Neural-network predictions for materials that may not exist.

Tl solute in Al at 750 K was studied in ML-r2SCAN, where its segregation free energy at grain boundaries (ΔF<sub>seg</sub>) equals -0.74 eV.

Ag4Se (space group I4/m) was studied in ML-r²SCAN+rVV10, where its predicted bandgap energy equals 0.00 eV.

The (110) surface of Mn3AlN4 (space group P-43m) was studied in ML-r2SCAN, where its surface energy equals 1.60 J m-2.

Within ML-r²SCAN+rVV10, the O-terminated delafossite-type PtCoO<sub>2</sub>(0001)/Os(0001) interface (remark: this method failed a lab check) is found to have a W<sub>sep</sub> of 3.46 J m-2.

Within ML-r2SCAN, Ti<sub>4</sub>Bi<sub>4</sub>BaO<sub>15</sub> (space group #8) is found to have a predicted bandgap energy of 2.82 eV.

Within ML-HSE06, Ta<sub>3</sub>Hf<sub>4</sub> (space group #191) is found to have a predicted bandgap energy of 0.00 eV.

Within ML-r2SCAN, Sc<sub>3</sub>NaO<sub>3</sub>N (space group #156) is found to have a predicted bandgap energy of 0.00 eV.

Within ML-r2SCAN, a dilute Rh solute in Sn (space group #225) is found to have a ΔH<sub>sol</sub> (elemental solute reference) of -0.33 eV.

Within ML-r²SCAN with HSE06 band edges, a La<sub>3</sub>In/3C-SiC(100) Schottky contact (remark: this method failed a lab check) is found to have a Φ<sub>Bn</sub> of 0.44 eV.

CoAlK<sub>2</sub>Fr<sub>4</sub>F<sub>12</sub> (space group #71) was studied in ML-r²SCAN+U and HSE06, where its static ε<sub>r</sub> equals 7.6.

Within ML-r²SCAN+rVV10, a (102̄)-oriented Na3 Sc1 Te3 surface (space group P2₁/c, no. 14) (from the bulk band edges) is found to have an E<sub>vac</sub> − E<sub>VBM</sub> of 4.65 eV.

the MnP-type PtSi(111)/Cr(110) interface was studied in ML-r²SCAN+rVV10 (remark: this method failed a lab check), where its W<sub>sep</sub> equals 3.69 J m-2.

Within ML-r²SCAN+rVV10 with HSE06 band edges, I-42m Ag2ZnSnS4(001) on Fm-3m Li2S(110) is found to have a hole barrier from the film into the substrate of 0.79 eV.

the InAlAs (In fraction 0.5)–In<sub>0.625</sub>Al<sub>0.125</sub>Ga<sub>0.25</sub>As<sub>0.0625</sub>P<sub>0.9375</sub> heterointerface, coherently strained to (001)-oriented Al<sub>0.375</sub>Ga<sub>0.625</sub>Sb was studied in ML-HSE06 with spin–orbit coupling (remark: this method failed a lab check), where its hole barrier from the first layer into the second layer equals 0.01 eV.

the SiC(110) (zinc blende type)/TiAl(101) interface was studied in ML-r²SCAN+rVV10 (remark: this method failed a lab check), where its W<sub>sep</sub> equals 3.47 J m-2.

Ga2SbAsSe2 (space group P3m1) was studied in ML-r²SCAN+U and HSE06, where its electronic part of the relative permittivity (ε<sub>el</sub>) equals 8.5.